Estimates for ideal, clean interfaces

cubic Mo3Ga(110) deposited on sillenite Bi12SiO20(110) was studied in estimated r2SCAN+rVV10 (remark: this method failed a lab check: work of separation), where its work of separation equals 2.88 J/m2. orthorhombic Pd3S(111) deposited on bcc V(110) was studied in estimated r2SCAN+rVV10, where its work of separation equals 4.24 J/m2.